Within ML-r²SCAN, Y₆FePd₂ (P2₁/c, No. 14) is found to have a bulk modulus of 53 GPa.
Within ML-r2SCAN+U, CuN4O10 (P21/m) is found to have a bulk modulus of 18.6 GPa.